ScMoSi4 (Immm)
functional: ML-r2SCAN
absorption of a small sphere in water (700 to 1350 nm): 4.71 μm²/μm³